Al4F3 (ML-estimated workfunction: 3.52 eV)
Right, the ML-estimated thermionic work function of W4.81Nb0.19Si3 is 4.5 eV.